Machine-learning estimates, not calculations

{"formula": "CaF2", "sg": "Fm-3m", "case": "Al on Ca's site next to interstitial H", "xc": "ML-predicted DFT-HSE06", "association energy (isolated defects minus complex) for Fermi energy at the conduction band edge [eV]": 0.28}
{"formula": "InGaZnO4", "sg": "P2/m", "case": "Be on Ga's site next to W on Ga's site, an ordered alloy", "xc": "ML-DFT-HSE06", "association energy (isolated defects minus complex) for neutral pair from neutral constituents [eV]": 2.71}
{"formula": "zinc-blende BN", "case": "Pt_{i} migration, doubly positive", "xc": "ML-estimated DFT-r2SCAN", "migration barrier [eV]": 2.39}
{"formula": "zinc-blende AsGa", "case": "complex of a gallium vacancy defect and strontium substituting for gallium", "xc": "estimated DFT-HSE06", "association energy (isolated defects minus complex) for (Sr_{Ga}-Vac_{Ga})[3-] from Sr_{Ga}[-] + Vac_{Ga}[2-] [eV]": 0.22}
{"formula": "wurtzite GaN", "case": "complex of beryllium at an interstitial site and fluorine substituting for nitrogen", "xc": "ML-estimated DFT-HSE06", "association energy (isolated defects minus complex) for Fermi energy at mid-gap [eV]": -1.46}
{"formula": "4H-CSi", "case": "complex of sodium at an interstitial site and potassium at an interstitial site", "xc": "ML-estimated DFT-HSE06", "association energy (isolated defects minus complex) for Fermi energy at mid-gap [eV]": -0.25}
{"formula": "orthorhombic N2OSi2", "case": "Sc_{i} migration, triply positive", "xc": "ML-predicted DFT-r2SCAN", "migration barrier [eV]": 1.02}
{"formula": "β-N4Si3", "case": "Te_{i} migration, net charge 0", "xc": "surrogate DFT-r2SCAN", "migration barrier [eV]": 0.23}
{"formula": "baddeleyite-type HfO2", "case": "complex of a hafnium vacancy defect and aluminum substituting for hafnium", "xc": "ML-predicted DFT-HSE06", "association energy (isolated defects minus complex) for (Al_{Hf}-Vac_{Hf})[-] from Al_{Hf}[-] + Vac_{Hf}[0] [eV]": 0.77}
{"formula": "diamond (C)", "case": "complex of substitutional tin and substitutional silicon", "xc": "estimated DFT-HSE06", "association energy (isolated defects minus complex) for Fermi energy at mid-gap [eV]": -3.18}
{"formula": "Si-I", "case": "complex of copper at an interstitial site and substitutional beryllium", "xc": "ML-DFT-HSE06", "association energy (isolated defects minus complex) for Fermi energy at the conduction band edge [eV]": 1.03}
{"formula": "anatase O2Ti", "case": "complex of nitrogen substituting for oxygen and indium substituting for titanium", "xc": "surrogate DFT-HSE06", "association energy (isolated defects minus complex) for Fermi energy at the conduction band edge [eV]": -0.11}